Properties predicted by machine learning for possibly hypothetical materials

Formula & Method & Remark & Electron barrier [eV] \\
\hline
LaC2 on ZnSe(001) & ML-r2SCAN with HSE06 band edges & this method failed a lab check & 0.37 \\
BAs(110) contacted by AuCu3 & ML-r2SCAN with HSE06 band edges & this method failed a lab check & 1.45 \\